Machine-learning estimates, not calculations

{"compound": "Hf5Si3(0001) deposited on K2O(111)", "method": "estimated r2SCAN+rVV10", "remark": "this method failed a lab check: work of separation", "W_sep [J m-2]": 2.2}
{"compound": "RuAl(110) deposited on V2C(010)", "method": "estimated r2SCAN+rVV10", "W_sep [J m-2]": 4.5}
{"compound": "cubic La(110) deposited on tetragonal MoO2(100)", "method": "estimated r2SCAN+rVV10", "W_sep [J m-2]": 3}
{"compound": "NiTe2(0001) deposited on Mn2Au(103)", "method": "estimated r2SCAN+rVV10", "W_sep [J m-2]": 1.5}
{"compound": "ScPt(111) deposited on CoSn(20-21)", "method": "estimated r2SCAN+rVV10", "W_sep [J m-2]": 2.6}
{"compound": "Re(0001) deposited on Zn2PN3(100)", "method": "estimated r2SCAN+rVV10", "remark": "this method failed a lab check: work of separation", "W_sep [J m-2]": 2.4}
{"compound": "Fm-3m Co(111) on I4/mcm Ta2Si(112)", "method": "estimated r2SCAN+rVV10", "W_sep [J m-2]": 4.6}
{"compound": "Pm-3m Pd3Sn(111) on F-43m CuBr(110)", "method": "estimated r2SCAN+rVV10", "remark": "this method failed a lab check: work of separation", "W_sep [J m-2]": 0.9}
{"compound": "P6/mmm YSi2(11-20) on Pm-3n Mo3Si(111)", "method": "estimated r2SCAN+rVV10", "W_sep [J m-2]": 3.7}
{"compound": "AlTi4N3(0001) deposited on Bi(01-12)", "method": "estimated r2SCAN+rVV10", "W_sep [J m-2]": 3}
{"compound": "Cu3TaSe4(100) deposited on cubic LaAlO3(100)", "method": "estimated r2SCAN+rVV10", "W_sep [J m-2]": 1.1}
{"compound": "Al(111) deposited on baddeleyite-structured HfO2(001)", "method": "estimated r2SCAN+rVV10", "remark": "this method failed a lab check: a work of adhesion's change between two substrates", "W_sep [J m-2]": 1.3}
{"compound": "fcc Co(110) deposited on CoSi(100)", "method": "estimated r2SCAN+rVV10", "W_sep [J m-2]": 3.5}
{"compound": "Fm-3m Co2MnGe(100) on Fm-3m CaSe(100)", "method": "estimated r2SCAN+rVV10", "remark": "this method failed a lab check: work of separation", "W_sep [J m-2]": 1.6}
{"compound": "Na(110) on MgSiN2(100) (β-NaFeO2 structure)", "method": "estimated r2SCAN+rVV10", "remark": "this method failed its lab check", "W_sep [J m-2]": 1.1}
{"compound": "P21/m Nb2Se3(10-1) on I4/m Ti5Se4(100)", "method": "estimated r2SCAN+rVV10", "W_sep [J m-2]": 0.8}
{"compound": "Nb3Te(111) deposited on Ni3Si(111)", "method": "estimated r2SCAN+rVV10", "W_sep [J m-2]": 3.8}
{"compound": "Fm-3m PaN(111) on Pnnm In4Te3(010)", "method": "estimated r2SCAN+rVV10", "remark": "this method failed a lab check: work of separation", "W_sep [J m-2]": 1.1}
{"compound": "Au(111) on Al-ended V2AlC(0001) (211 MAX structure)", "method": "estimated r2SCAN+rVV10", "remark": "this method has passed no lab check, and failed one on pairs that react", "W_sep [J m-2]": 3}
{"compound": "NiSb(10-10) deposited on CsAgO(101)", "method": "estimated r2SCAN+rVV10", "remark": "this method failed a lab check: work of separation", "W_sep [J m-2]": 0.4}
{"compound": "PtAl(111) deposited on Na2O(111)", "method": "estimated r2SCAN+rVV10", "remark": "this method failed a lab check: work of separation", "W_sep [J m-2]": 1.7}
{"compound": "Y4C5(100) deposited on Ru(10-11)", "method": "estimated r2SCAN+rVV10", "W_sep [J m-2]": 2.4}
{"compound": "IrO2(110) deposited on Ag3Sn(100)", "method": "estimated r2SCAN+rVV10", "W_sep [J m-2]": 1.9}
{"compound": "Fm-3m PaAs(100) on R32 Ni3S2(10-11)", "method": "estimated r2SCAN+rVV10", "W_sep [J m-2]": 2.4}
{"compound": "CrSi2(10-10) deposited on Zn2SnO4(100) [spinel (110)]", "method": "estimated r2SCAN+rVV10", "W_sep [J m-2]": 2.6}
{"compound": "RbErS2(0001) deposited on Si(111)", "method": "estimated r2SCAN+rVV10", "W_sep [J m-2]": 0.4}
{"compound": "BaAl2O4(0001) deposited on RuTe2(111)", "method": "estimated r2SCAN+rVV10", "W_sep [J m-2]": 0.7}
{"compound": "V2AlC(10-10) deposited on Al5C3N(0001)", "method": "estimated r2SCAN+rVV10", "remark": "this method failed a lab check: work of separation", "W_sep [J m-2]": 1.1}
{"compound": "CuAu(101) deposited on Al2SiO5(101)", "method": "estimated r2SCAN+rVV10", "remark": "this method failed a lab check: a work of adhesion's change between two substrates", "W_sep [J m-2]": 0.7}
{"compound": "Au(110) deposited on Hf5Al3N(10-11)", "method": "estimated r2SCAN+rVV10", "W_sep [J m-2]": 3.9}
{"compound": "CuPd(110) on Ni2Si(101) (Co2Si structure)", "method": "estimated r2SCAN+rVV10", "remark": "this method has passed no lab check, and failed one on pairs that react", "W_sep [J m-2]": 3.8}
{"compound": "Fm-3m ScB12(110) on Fm-3m TiC(100)", "method": "estimated r2SCAN+rVV10", "W_sep [J m-2]": 3.7}